Estimates from a network trained on simulations for known or invented materials (not calculations).

FeGa(211) slab (Pnma) by ML-r2SCAN meta-GGA -> work function φ 4.4 eV
TmPdGe(201) slab (Pnma) by ML-r2SCAN meta-GGA -> work function φ 3.7 eV
NiBi(213̄0) slab (P6₃/mmc) by ML-r2SCAN+rVV10 -> work function φ 4.4 eV
Ni₃V₂(101̄1) slab (R3̄m) by ML-r2SCAN meta-GGA -> work function φ 4.3 eV
Nb₂Zn₃Al(112̄0) slab (R3̄m) by ML-r2SCAN meta-GGA -> work function φ 4.5 eV
SrAgMg (C2/m), (11-2) surface by ML-r2SCAN meta-GGA -> work function φ 3.0 eV
Y₅NS₄(101) slab (I4/mmm) by ML-r2SCAN meta-GGA -> work function φ 2.7 eV
Nb₆BeB₁₁(101̄1) slab (P6̄2m) by ML-r2SCAN meta-GGA -> work function φ 4.3 eV
LuFeN (P4/mmm), (001) surface by ML-r2SCAN meta-GGA -> work function φ 2.4 eV
Y₂BiN(102) slab (P4/nmm) by ML-r2SCAN meta-GGA -> work function φ 3.3 eV
ScZrC₂(101̄4) slab (R3̄m) by ML-r2SCAN meta-GGA -> work function φ 4.3 eV
GeIr2O6 (P42/mnm), (103) surface by ML-r2SCAN meta-GGA -> work function φ 6.0 eV
Ti₂Pb(101) slab (Pnma) by ML-r2SCAN meta-GGA -> work function φ 4.1 eV
ZnIr₃(101) slab (P4/mmm) by ML-r2SCAN meta-GGA -> work function φ 5.0 eV
Pt₂GaAg(001) slab (P2₁) by ML-r2SCAN+rVV10 -> work function φ 4.8 eV
Zn₅Pd₄(103) slab (I4/mmm) by ML-r2SCAN meta-GGA -> work function φ 4.4 eV